Sr8AsP3Br4 (P-1, no. 2) was studied in ML-r2SCAN+rVV10, where its electron effective mass m* equals 0.47 m₀.